Estimates for ideal, clean interfaces

With ML-predicted r2SCAN+rVV10, we obtain for pentavanadium trisilicide (110)/tin dioxide (100) (remark: this method failed a lab check: work of separation) a work of separation of 4.1 J/m².
With ML-predicted r2SCAN+rVV10, we obtain for Y2BiO2(001)/molybdenum diboride (10-14) a work of separation of 2.5 J/m².